These calculated values have been blurred a little, so none is exact

[approximate r2SCAN] YOF (R-3m), Co migration by the interstitial mechanism, rhombohedral, charge +1, unpaired electrons: 2 (remark: In r2SCAN the search met a form with two or more host atoms on other elements' sites, 1.6 eV under the path's top): migration barrier (within the (0 0 1) plane) = 2.24 eV
[approximate r2SCAN] GaAs, Si diffusing interstitially, charge state 0: migration barrier (in all three dimensions) = 0.83 eV
[approximate HSE06] tetragonal SnO (P4/nmm), S diffusing interstitially, tetragonal, charge state 0: migration barrier (within the (0 0 1) plane) = 0.93 eV
[approximate r2SCAN] ZnSe, W diffusing interstitially, charge state +1, unpaired electrons: 1 (remark: The search reached its limit of time before it had tried every likely hop, so a lower path is likelier than usual; If the spin changes on the way, to 3 unpaired electrons, the barrier in r2SCAN could be as low as 0.72 eV): migration barrier (in all three dimensions) = 1.19 eV
[approximate r2SCAN] cubic In2O3 (Ia-3), Mn diffusing interstitially, bixbyite, charge state +3, unpaired electrons: 4 (remark: r2SCAN's barrier changed by +0.40 eV from the smaller supercell to the larger, so it may not be converged in the cell's size): migration barrier (in all three dimensions) = 1.44 eV
[approximate r2SCAN] ZrN (Fm-3m), P migration by the vacancy mechanism, rock-salt, on N's site, paired with a vacancy of N: migration barrier (in all three dimensions) = 3.89 eV
[approximate r2SCAN] MgO (Fm-3m), Co migration by the interstitial mechanism, rock-salt, charge 0, unpaired electrons: 1: migration barrier (in all three dimensions) = 0.44 eV
[approximate r2SCAN] AlAs, Li diffusing interstitially, charge state +1: migration barrier (in all three dimensions) = 0.8 eV
[approximate r2SCAN] InP, migration of the N(P)–V(P) pair, charge state +1: migration barrier (in all three dimensions) = 2.58 eV
[approximate r2SCAN] TiO2 (P42/mnm), C migration by the interstitial mechanism, rutile, charge +4: migration barrier (along [0 0 1]) = 0.72 eV
[approximate HSE06] GaP, migration of the Sc(Ga)–V(Ga) pair, charge state -3: migration barrier (in all three dimensions) = 2.05 eV
[approximate r2SCAN] Si (Fd-3m), C migration by the interstitial mechanism, diamond-cubic, charge 0: migration barrier (in all three dimensions) = 0.58 eV
[approximate HSE06] ZnO (P63mc), Pd migration by the interstitial mechanism, wurtzite, charge +1, unpaired electrons: 1: migration barrier (within the (0 0 1) plane) = 0.17 eV
[approximate r2SCAN] orthorhombic YF3 (Pnma), Ru diffusing interstitially, orthorhombic, charge state +1, unpaired electrons: 1: migration barrier (along [0 1 0]) = 1.34 eV
[approximate r2SCAN] ZnTe (F-43m), He migration by the interstitial mechanism, zinc-blende, charge 0: migration barrier (in all three dimensions) = 0.71 eV
[approximate r2SCAN] monoclinic Ga2O3 (C2/m), Co diffusing interstitially, β-phase, charge state +3 (remark: r2SCAN's barrier changed by -0.31 eV from the smaller supercell to the larger, so it may not be converged in the cell's size; At the highest saddle the closed shell isn't the lowest electronic state; If the spin changes on the way, to 4 unpaired electrons, the barrier in r2SCAN in the smaller cell could be as low as 1.05 eV; In r2SCAN, in the smaller cell, this record's own spin lies at only 0.96 eV at the highest saddle of the path with 4 unpaired electrons; If the spin changes on the way, to 2 unpaired electrons, the barrier in r2SCAN could be as low as 0.83 eV; If the spin changes on the way, to 2 unpaired electrons, the barrier in HSE06 could be as low as 0.78 eV; In r2SCAN, in the smaller cell, this record's own spin lies at only 0.80 eV at the highest saddle of the path with 2 unpaired electrons): migration barrier (along [0 1 0]) = 1.99 eV
[approximate HSE06] ZrO2 (P21/c), Fe migration by the interstitial mechanism, monoclinic, charge +3, unpaired electrons: 3 (remark: If the spin changes on the way, to 5 unpaired electrons, the barrier in r2SCAN could be as low as 2.87 eV; If the spin changes on the way, to 5 unpaired electrons, the barrier in HSE06 could be as low as 2.59 eV): migration barrier (along [1 0 1]) = 3 eV
[approximate r2SCAN] cubic Sc2O3 (Ia-3), N diffusing interstitially, bixbyite, charge state +3: migration barrier (in all three dimensions) = 0.41 eV
[approximate r2SCAN] cubic BAs (F-43m), Hf diffusing interstitially, zinc-blende, charge state +2: migration barrier (in all three dimensions) = 1.78 eV
[approximate HSE06] trigonal GeO2 (P3121), Al diffusing interstitially, α-quartz, charge state +1: migration barrier (in all three dimensions) = 2.65 eV
[approximate HSE06] LaAlO3 (R-3c), Ga migration by the interstitial mechanism, rhombohedral, charge +3: migration barrier (along [1 2 -1]) = 0.13 eV
[approximate r2SCAN] cubic NiSi2 (Fm-3m), migration of the Re(Ni)–V(Ni) pair, fluorite-type (remark: The final single points moved r2SCAN's barrier by +0.30 eV, so it depends on the k-points, or on which electronic state a run finds; In r2SCAN the search met a form with two or more host atoms on other elements' sites, 2.6 eV under the path's top; The r2SCAN search in 96 sites also met a path whose top is at only about 2.8 eV): migration barrier (in all three dimensions) = 4.57 eV
[approximate HSE06] monoclinic HfO2 (P21/c), P diffusing interstitially, monoclinic, charge state +5: migration barrier (within the (1 0 0) plane) = 2.6 eV
[approximate r2SCAN] cubic TaC (Fm-3m), migration of the Mo(Ta)–V(Ta) pair, rock-salt (remark: The lowest form has the vacancy as far from the guest as the definition allows, so they may repel, and be kept together only by the definition): migration barrier (in all three dimensions) = 4.69 eV
[approximate r2SCAN] CdTe (F-43m), C migration by the interstitial mechanism, zinc-blende, charge 0, unpaired electrons: 2 (remark: If the spin changes on the way, to 0 unpaired electrons, the barrier in r2SCAN could be as low as 0.78 eV; If the spin changes on the way, to 0 unpaired electrons, the barrier in HSE06 could be as low as 0.80 eV): migration barrier (in all three dimensions) = 0.55 eV
[approximate r2SCAN] monoclinic InGaZnO4 (P2/m), vanadium diffusing interstitially, ordered crystalline, charge state +4, unpaired electrons: 1 (remark: In r2SCAN a form with the displaced host atom further from the guest, or the host further rearranged, lies up to 0.4 eV below the lowest compact form): migration barrier (along [0 1 0]) = 1.14 eV
[approximate r2SCAN] Ge, Fe diffusing interstitially, charge state 0, unpaired electrons: 2 (remark: The search reached its limit of time before it had tried every likely hop, so a lower path is likelier than usual; By the program's test, r2SCAN's top is a crossing of two electronic states, and not a smooth saddle): migration barrier (in all three dimensions) = 0.11 eV
[approximate HSE06] monoclinic ordered Hf0.5Zr0.5O2 (Pc), W diffusing interstitially, ordered ferroelectric, charge state +2: migration barrier (along [0 0 1]) = 3.04 eV
[approximate r2SCAN] tetragonal ordered In0.5Ga0.5As (P-4m2), Ar diffusing interstitially, ordered zinc-blende, charge state 0 (remark: In r2SCAN, at the highest saddle, a mostly filled level lies 0.19 eV above the host's conduction edge, so with that method's gap the defect may not hold this charge there): migration barrier (within the (0 0 1) plane) = 0.3 eV
[approximate r2SCAN] Pt, migration of the Pd(Pt)–V(Pt) pair: migration barrier (in all three dimensions) = 0.87 eV
[approximate r2SCAN] tetragonal HfSiO4 (I41/amd), migration of the F(O)–V(O) pair, zircon-type, charge state +3 (remark: The guest and the vacancy have formal charges of one sign, so they may repel, and be kept together only by the definition; The r2SCAN search in 324 sites also met a path whose top is at only about 1.7 eV): migration barrier (in all three dimensions) = 2.45 eV
[approximate HSE06] hexagonal BeO (P63mc), migration of the S(O)–V(O) pair, wurtzite, charge state 0 (remark: At the highest saddle the closed shell isn't the lowest electronic state): migration barrier (within the (0 0 1) plane) = 5.66 eV